Estimates, from a fitted model

ML-estimated average atomic volume [Å^3]:
Pd5GaSb is 15.75
Ca0.56La0.44Ti0.6Fe0.4O3 (No. 62) is 11.84
NH19CoC4As2O13 is 9.25
Nd2C2N4O is 13.28
MgNiHoO4 is 11.09
Gd0.98Nd0.02MnAsO is 17.88
Cs2KNO4 is 20.2
BaLu2Sn12F16 is 19.51
KScGe2O6 (C2/c) is 13.70
As4S9 is 23.7
ReH6GeN3O4 is 10.25
Ga2NiAg is 14.75
CaFe5Si3 is 13.59
LaCoGe5 is 18.97
La2Sn is 33.5
Na2CuAlF7 is 12.02
Zn2Pb is 22.0
CsCSO3F3 is 17.94
La5Si2.55Ga0.45 is 29.0
MoSb2PbO8 is 14.13
BaY2S4 is 25.4
Ba0.4Ca0.6TiO3 is 11.96
MnH8O4F2 is 8.60
Sr2Mg3P4H2O16 is 11.30